Machine-learning estimates, not calculations

SnS2(0001)/Ga2AsP(112) [zincblende (110)] interface by ML-r²SCAN+rVV10 -> work of separation W_sep 0.21 J/m²
Nb4N5(001)/RhSi(100) interface by ML-r²SCAN+rVV10 -> work of separation W_sep 2.07 J/m²
TiN(001) bonded to HfN(110) by ML-r²SCAN+rVV10 (remark: this method has passed no lab check, and failed one on pairs that react) -> work of separation W_sep 2.44 J/m²
PtSn(10-10)/Sb2Te2Se(0001) interface by ML-r²SCAN+rVV10 (remark: this method failed a lab check: work of separation) -> work of separation W_sep 0.43 J/m²